Predictions of a model fitted to DFT for real and hypothetical materials:

## trigonal Ba$_{10}$SrSnS$_{12}$ (#143)
ML-r²SCAN+rVV10 results
shear modulus: 23.8 GPa

## monoclinic Y$_{3}$ScGa$_{2}$Bi$_{8}$ (#12)
ML-DFT-r2SCAN results
shear modulus: 23.3 GPa

## Cu2SiSnAs2S2 (Cc)
ML-DFT-r2SCAN results
shear modulus: 36.8 GPa

## rhombohedral Li$_{5}$Cd$_{3}$Hg$_{2}$O$_{5}$F$_{5}$ (#160)
ML-r²SCAN+rVV10 results
shear modulus: 23.8 GPa

## tetragonal ThMn$_{4}$Al$_{8}$ (#139)
ML-DFT-PBEsol results
shear modulus: 96 GPa

## monoclinic Zr$_{2}$NbC$_{3}$ (#12)
ML-DFT-r2SCAN results
shear modulus: 192 GPa

## Na3Ag28As2P6 (P1)
ML-DFT-r2SCAN results
shear modulus: 19.5 GPa

## monoclinic KLuS$_{2}$ (#12)
ML-r²SCAN+rVV10 results
shear modulus: 33.4 GPa